Estimates for ideal, clean interfaces

hexagonal Ti2InN (0001)/rutile RuO2 (101) junction; surrogate r2SCAN+rVV10; work of separation W_sep: 5.88 J/m^2